amorphous Cr44Al40La16 oxide | ML-r2SCAN+rVV10 (remark: a learned potential made the glass) | formation energy relative to the pure elements: -2.8 eV/atom